CuK$_{4}$Si$_{2}$O$_{7}$(10-1) slab in P-1, triclinic, from the bulk band edges
functional: ML-hybrid DFT (HSE06)
ionization potential: 4.53 eV

CeLa$_{3}$Rb$_{3}$S$_{8}$(0001) slab in R-3m, rhombohedral
functional: ML-RPBE
adsorption energy of C by RPBE: 4.51 eV

I41md NbP(001) on F-43m BeTe(110)
functional: ML-r2SCAN+rVV10 with HSE06 band edges
remark: this method failed a lab check
electron barrier: 1.46 eV

InGaSb (50% In)/AlGaSb (87.5% Al) heterojunction, strained to InAs$_{0.375}$P$_{0.625}$ (001)
functional: ML-HSE06 with spin–orbit coupling
remark: this method failed a lab check
electron barrier from the first layer into the second: 0.29 eV

NbMg$_{2}$N$_{3}$ in Cmc2$_{1}$, orthorhombic
functional: ML-DFT (r2SCAN)
mean electron mass: 1.15 electron masses

ScNb14Mo in P4/mmm
functional: ML-DFT (r2SCAN)
plasma frequency: 6.15 eV

Mo/CdZnTe$_{2}$(001) metal-semiconductor junction
functional: ML-DFT (r2SCAN)
interface energy: 1.53 J/m²

crystalline NbZrN$_{2}$–a-Al$_{2}$O$_{3}$ interface, with 7 interfacial O atoms per nm²
functional: ML-DFT (r2SCAN)
remark: a learned potential made the glass
unrelaxed work of separation: 3.96 J/m²

BeMg$_{7}$Pu$_{8}$Li$_{2}$Na$_{14}$S$_{32}$ in P-1, triclinic
functional: ML-hybrid DFT (HSE06)
predicted band gap: 1.62 eV

CdCaGeO$_{4}$(100) slab in Pnma, orthorhombic, from the bulk band edges
functional: ML-DFT (r2SCAN)
ionization potential: 4.94 eV

LaSr$_{4}$CsAs$_{4}$ in R3, rhombohedral
functional: ML-DFT (r2SCAN)
predicted band gap: 1.51 eV

langasite-type NbAl$_{3}$Ca$_{3}$Si$_{2}$O$_{14}$, substitutional Au impurity at the Si site, in the growth that favours it most
functional: ML-r2SCAN with HSE06 band edges
remark: further charges may be stable
formation energy with Fermi level in mid gap: 3.64 eV